# Predictions of a model fitted to DFT

F in the Ti matrix (T = 500 K) was studied in ML-r2SCAN, where its grain-boundary segregation free energy ΔG_seg equals -0.19 eV.
Br in the Cu matrix (T = 800 K) was studied in ML-r2SCAN, where its grain-boundary segregation free energy ΔG_seg equals -1.10 eV.
Zn in the W matrix (T = 600 K) was studied in ML-r2SCAN, where its grain-boundary segregation free energy ΔG_seg equals -0.91 eV.
B in the Al matrix (T = 650 K) was studied in ML-r2SCAN, where its grain-boundary segregation free energy ΔG_seg equals -0.80 eV.
S in the Pd matrix (T = 600 K) was studied in ML-r2SCAN, where its grain-boundary segregation free energy ΔG_seg equals -1.08 eV.
Within ML-r2SCAN, Ca in Ni at 700 K is found to have a grain-boundary segregation free energy ΔG_seg of -1.60 eV.
Within ML-r2SCAN, Pd in the Ti matrix (T = 800 K) is found to have a grain-boundary segregation free energy ΔG_seg of -0.32 eV.
F solute in hcp Co at 600 K was studied in ML-r2SCAN, where its grain-boundary segregation free energy ΔG_seg equals -1.13 eV.
Within ML-r2SCAN, C in the Ni matrix (T = 700 K) is found to have a grain-boundary segregation free energy ΔG_seg of -0.80 eV.
Br in the Cu matrix (T = 850 K) was studied in ML-r2SCAN, where its grain-boundary segregation free energy ΔG_seg equals -1.10 eV.
Sn in the Ta matrix (T = 550 K) was studied in ML-r2SCAN, where its grain-boundary segregation free energy ΔG_seg equals -0.45 eV.
Within ML-r2SCAN, Pd in the Au matrix (T = 650 K) is found to have a grain-boundary segregation free energy ΔG_seg of -0.06 eV.
Hg in the Co matrix (T = 500 K) was studied in ML-r2SCAN, where its grain-boundary segregation free energy ΔG_seg equals -0.72 eV.
Within ML-r2SCAN, H in Cu at 800 K is found to have a grain-boundary segregation free energy ΔG_seg of -0.20 eV.
Within ML-r2SCAN, Re in the Al matrix (T = 450 K) is found to have a grain-boundary segregation free energy ΔG_seg of -0.30 eV.
Sb in the Pd matrix (T = 400 K) was studied in ML-r2SCAN, where its grain-boundary segregation free energy ΔG_seg equals -0.42 eV.